Machine-learning estimates, not calculations

Compound; Theory; Remark; Work of separation [J/m²]
film of TiTe₂ (0001) on CaPtF₆ (011̄2); ML-predicted r²SCAN+rVV10; this method failed a lab check: work of separation; 0.21
film of cubic CdS (111)A on Nd₂O₂S (0001); ML-predicted r²SCAN+rVV10; -; 0.78